# Properties predicted by machine learning for real and hypothetical materials (not calculations)

Crystal & Space group & Case & Functional & Result \\
\hline
trigonal La$_6$FeSn$_2$S$_{14}$ & P3 & - & ML-DFT-r2SCAN & directionally averaged lattice thermal conductivity κ$_l$ at 300 K for a monoisotopic composition (Peierls–Boltzmann equation, r2SCAN) 0.89 W/(m K) \\
orthorhombic Ca$_3$AlAs$_3$ & Cmce & T = 300 K & ML-DFT-r2SCAN & isotopically pure lattice thermal conductivity 2.09 W/(m K) \\
rhombohedral Mg$_2$ReGaO$_6$ & R3 & T = 300 K & ML-r2SCAN+U & isotopically pure lattice thermal conductivity 5.7 W/(m K) \\
trigonal La$_3$Ga$_5$SnO$_{14}$ & P3 & T = 300 K & ML-r2SCAN+U & isotopically pure lattice thermal conductivity 1.03 W/(m K) \\
CsGa(TeO3)BrCl & P-1 & temperature: 300 & ML-DFT-r2SCAN & directionally averaged lattice thermal conductivity κ$_l$ at 300 K for a monoisotopic composition (Peierls–Boltzmann equation, r2SCAN) 0.54 W/(m K) \\
orthorhombic K$_4$PbO$_4$ & Cmcm & T = 300 K & ML-DFT-r2SCAN & isotopically pure lattice thermal conductivity 1.34 W/(m K) \\
monoclinic NaCuIn$_2$Si$_2$S$_2$ & C2 & - & ML-r2SCAN+rVV10 & directionally averaged lattice thermal conductivity κ$_l$ at 300 K for a monoisotopic composition (Peierls–Boltzmann equation, r2SCAN) 1.65 W/(m K) \\
rhombohedral Zr$_3$VF$_{15}$ & R$\bar{3}$c & T = 300 K & ML-r2SCAN+U & isotopically pure lattice thermal conductivity 3.14 W/(m K) \\
tetragonal AgCu$_8$Be$_4$AuSi$_4$B$_2$Se$_{20}$ & I$\bar{4}$ & temperature: 300 & ML-DFT-r2SCAN & directionally averaged lattice thermal conductivity κ$_l$ at 300 K for a monoisotopic composition (Peierls–Boltzmann equation, r2SCAN) 0.76 W/(m K) \\
monoclinic LiMnPd$_2$O$_6$ & C2/m & T = 300 K & ML-r2SCAN+U & isotopically pure lattice thermal conductivity 19.4 W/(m K) \\
trigonal Bi$_4$In$_2$S$_9$ & P$\bar{3}$c1 & - & ML-r2SCAN+rVV10 & directionally averaged lattice thermal conductivity κ$_l$ at 300 K for a monoisotopic composition (Peierls–Boltzmann equation, r2SCAN) 1.19 W/(m K) \\
orthorhombic Cs$_2$LiNbTe$_4$ & Fddd & T = 300 K & ML-r2SCAN+rVV10 & isotopically pure lattice thermal conductivity 0.33 W/(m K) \\
RuCo2(AsO4)2 & R-3 & at 300 K & ML-r2SCAN+U & isotopically pure lattice thermal conductivity 8.1 W/(m K) \\
Sc7Tl14Ga3Sb24 & I-43m & temperature: 300 & ML-r2SCAN+rVV10 & directionally averaged lattice thermal conductivity κ$_l$ at 300 K for a monoisotopic composition (Peierls–Boltzmann equation, r2SCAN) 0.49 W/(m K) \\
trigonal RaIr$_2$P$_2$ & P3$_2$21 & - & ML-DFT-r2SCAN & directionally averaged lattice thermal conductivity κ$_l$ at 300 K for a monoisotopic composition (Peierls–Boltzmann equation, r2SCAN) 6.4 W/(m K) \\
SnNb2O6 & R3 & temperature: 300 & ML-DFT-r2SCAN & directionally averaged lattice thermal conductivity κ$_l$ at 300 K for a monoisotopic composition (Peierls–Boltzmann equation, r2SCAN) 1.94 W/(m K) \\
CuAl2GeS2 & P1 & - & ML-r2SCAN+rVV10 & directionally averaged lattice thermal conductivity κ$_l$ at 300 K for a monoisotopic composition (Peierls–Boltzmann equation, r2SCAN) 7.8 W/(m K) \\
orthorhombic Rb$_2$SnO$_2$ & P2$_1$2$_1$2$_1$ & T = 300 K & ML-DFT-r2SCAN & isotopically pure lattice thermal conductivity 0.80 W/(m K) \\
monoclinic SrLaBaTaO$_6$ & P2$_1$ & temperature: 300 & ML-DFT-r2SCAN & directionally averaged lattice thermal conductivity κ$_l$ at 300 K for a monoisotopic composition (Peierls–Boltzmann equation, r2SCAN) 1.37 W/(m K) \\
Ca5Al3CdSiAs9 & C2 & at 300 K & ML-DFT-r2SCAN & isotopically pure lattice thermal conductivity 1.47 W/(m K) \\
rhombohedral ordered Na$_{0.125}$Li$_{1.875}$O & R3m & T = 300 K & ML-DFT-r2SCAN & isotopically pure lattice thermal conductivity 4.8 W/(m K) \\
orthorhombic Cs$_2$RaF$_4$ & Pbam & - & ML-r2SCAN+rVV10 & directionally averaged lattice thermal conductivity κ$_l$ at 300 K for a monoisotopic composition (Peierls–Boltzmann equation, r2SCAN) 1.14 W/(m K) \\
triclinic RbPa$_2$TlS$_6$ & P1 & T = 300 K & ML-r2SCAN+rVV10 & isotopically pure lattice thermal conductivity 0.81 W/(m K) \\
triclinic Hf$_2$SiO$_6$ & P$\bar{1}$ & - & ML-DFT-r2SCAN & directionally averaged lattice thermal conductivity κ$_l$ at 300 K for a monoisotopic composition (Peierls–Boltzmann equation, r2SCAN) 7.4 W/(m K) \\
monoclinic Zn$_4$S$_3$O & C2 & - & ML-DFT-r2SCAN & directionally averaged lattice thermal conductivity κ$_l$ at 300 K for a monoisotopic composition (Peierls–Boltzmann equation, r2SCAN) 13.7 W/(m K) \\
K2Li2US4 & C2/m & temp. 300 K & ML-r2SCAN+rVV10 & isotopically pure lattice thermal conductivity 2.61 W/(m K) \\
SrGa2O4 & Pnma & - & ML-DFT-r2SCAN & directionally averaged lattice thermal conductivity κ$_l$ at 300 K for a monoisotopic composition (Peierls–Boltzmann equation, r2SCAN) 6.6 W/(m K) \\
LiSi2C2 & R-3m & at 300 K & ML-DFT-r2SCAN & isotopically pure lattice thermal conductivity 42 W/(m K) \\
cubic GeAs$_4$S$_8$ & F$\bar{4}$3m & T = 300 K & ML-r2SCAN+rVV10 & isotopically pure lattice thermal conductivity 1.34 W/(m K) \\
orthorhombic K$_2$Al(SeO$_4$)F$_3$ & Pbcn & T = 300 K & ML-DFT-r2SCAN & isotopically pure lattice thermal conductivity 1.11 W/(m K) \\
SrCdS2 & Pna21 & at 300 K & ML-DFT-r2SCAN & isotopically pure lattice thermal conductivity 1.48 W/(m K) \\
tetragonal CuCrGeO$_6$ & P4$_2$nm & T = 300 K & ML-r2SCAN+U & isotopically pure lattice thermal conductivity 10.6 W/(m K) \\